Properties predicted by machine learning for materials that may not exist (not simulated directly).

With ML-DFT (r2SCAN), we obtain for the TaN/GaN(000-1) interface an interfacial energy γ of -1.05 J/m2.

With ML-DFT (r2SCAN), we obtain for ZnSeS₂ in No. 166 a Drude plasma energy ħΩ_p of 3.16 eV.